Estimates, from a fitted model

ML-estimated ionization energy [electronvolts]:
RbCl3: 7.48
sulfur monoxide: 7.52
Na4ZnP2: 3.82
BaVSeF: 3.92
Ge3As4: 5.40
iridium(III) selenide: 5.38
Al3Ga4P7: 6.15
TiCuO3: 7.51